Approximate values: calculated results with some random noise added.

The migration energy (E<sub>m</sub>) for three-dimensional transport that approximate r²SCAN assigns to N diffusing interstitially in fcc Rh (Fm-3m, no. 225) is 1.5 eV.
Result for InAs/InAs0.625P0.375 on InAs(110), approximate HSE06 with spin–orbit coupling level, ΔE<sub>c</sub> (InAs<sub>0.625</sub>P<sub>0.375</sub> relative to InAs): about -0.26 eV.
In this work, the ΔE<sub>v</sub> (Ge relative to Si) for the interface of Ge on Si(111) at the approximate HSE06 level is 0.92 eV.
[approximate r²SCAN with HSE06 band edges] The E<sub>c</sub> − E<sub>F</sub> at the interface for Gd<sub>5</sub>Si<sub>3</sub> deposited on Si(111), with interfacial Mg (remark: this method failed its lab check; 4f levels left out) is 0.5 eV.
This section concerns a complex of an O monovacancy and Si substituting for Al in theta-Al<sub>2</sub>O<sub>3</sub>, whose acceptor ionization energy (0/1-) in approximate PBE0 is 6.29 eV.
The approximate HSE06 with spin–orbit coupling data give the ΔE<sub>v</sub> (In<sub>0.3125</sub>Ga<sub>0.6875</sub>As<sub>0.0625</sub>P<sub>0.9375</sub> relative to AlAs) for the In<sub>0.3125</sub>Ga<sub>0.6875</sub>As<sub>0.0625</sub>P<sub>0.9375</sub>–AlAs heterointerface grown on AlAs(001) as 0.22 eV.
The approximate r²SCAN+rVV10 with HSE06 band edges functional places the ΔE<sub>v</sub> (ZrNCl relative to ZrNI) for ZrNI on ZrNCl (remark: this method failed a lab check: barrier for holes) at -2.12 eV.
Modelling vacancy-assisted diffusion of substitutional Al on Ga sites in zincblende GaSb (F-43m, no. 216, triply negative) with approximate r²SCAN, one finds that the migration energy (E<sub>m</sub>) for three-dimensional transport is about 2.2 eV.
Using approximate r²SCAN, we find that the energy at the substitutional site in the sixth Si atomic layer relative to the main interface site for an interfacial Tl_Ge or Tl_Si defect in the Ge/Si(001) heterostructure (1.69×10¹⁴ per cm²) is 0.47 eV.
The table lists the approximate HSE06 complex binding energy (vanadium<sub>Si</sub>[0] + F<sub>i</sub>[1-] → (vanadium<sub>Si</sub>-F<sub>i</sub>)[1-], positive means attraction) for a complex of interstitial F and vanadium substituting for Si in 4H-SiC as about 0.59 eV.
Property: acceptor ionization energy (0/1-); system: a complex of C on the Si site and Al substituting for Si in zincblende SiC; approximate HSE06 value: 0.28 eV.
Next is As on N's site next to Zn on Ga's site in wurtzite GaN (P63mc) (remark: As_N–Zn_Ga can rearrange into a lower defect), where approximate r²SCAN puts the acceptor ionization energy (0/1-) at about 1.28 eV.
Turning to Pm-3m LaAlO<sub>3</sub>(110) on Pm-3m SrTiO<sub>3</sub>(110), the approximate r²SCAN+rVV10 interfacial work of separation amounts to about 3.17 J m⁻².
The approximate r²SCAN (VASP, on a learned potential's structure, cutoff ev: 450, mesh ang: 32, semicore: True) data give the average segregation energy per defect for a Σ = 9 (114) CSL boundary in tungsten (second configuration) doped with Cl interstitially at site 2 and substitutionally at the spacious host site as -2.62 eV.
For substitutional P on Ge or Si sites at the Ge/Si<sub>0.25</sub>Ge<sub>0.75</sub>(001) interface (0.79×10¹⁴ per cm²) (remark: the alloy is an ordered stand-in), the approximate r²SCAN ΔE<sub>seg</sub> (bulk Ge → interface) is about -0.03 eV.
Turning to Ta migration by the interstitial mechanism in Si3N4 (P63/m, β-phase, charge +2, unpaired electrons: 3), the approximate HSE06 migration barrier E<sub>m</sub> in the [0 0 1] direction amounts to 1.7 eV.
